Estimates, from a fitted model

Each compound, then its ML-estimated electron effective mass [m₀]
Bi2Mg2SmS4Br5, 0.46
Rb2AgAs, 0.32
In6PbS12Sn2, 0.42
Ag3AlTe3, 0.20
Ag2BeSrP2, 0.46
AgIn3S5, 0.21
SrH2SO5, 0.56
Ti0.5Sn0.5Se2, 0.59
Sb6Si7, 0.34
HoBiZn2O5, 0.71